Surrogate-model predictions (not calculations).

ML-r2SCAN with hybrid band edges run on a-SiO1.22N0.52/Ga2AsP insulator-semiconductor interface (remark: a learned potential made the glass; this method failed a lab check) finished: conduction band offset (Si1O1.22N0.52 minus Ga2AsP) = 3.01 eV
ML-r²SCAN run on tetragonal GeO12Pb4Ti3 (I4mm, No. 107) finished: effective mass (holes) = 0.68 m₀
an ML model of the study of adsorption in HSE06+D4 (starting from r2SCAN's structures) run on WPt2Au (P4/mmm), (102) surface finished: adsorption energy E_ads of CO calculated using HSE06 with the D4 dispersion correction = -2.06 eV
ML-r2SCAN+U run on Sr2CoHfO6 (Fm-3m) finished: predicted energy gap = 1.44 eV
ML-r²SCAN run on monoclinic CuSn2Y2 (C2/m, No. 12) finished: E_f = -0.69 eV atom⁻¹
ML-r²SCAN run on monoclinic Cs2F13MgRe2 (C2/c, No. 15) finished: electron band mass = 39 m₀
ML-r²SCAN run on orthorhombic NaNiF3 (sodium nickel fluoride) (Pnma, No. 62) finished: bulk modulus B = 84 GPa
ML-r2SCAN+rVV10 with HSE06 band edges run on monoclinic AgInMg2Se4 (Cm, No. 8), Li-for-Mg substitution, at the defect's most favorable μ limit (remark: further charges may be stable) finished: formation energy (E_F = E_g/2) = 0.23 eV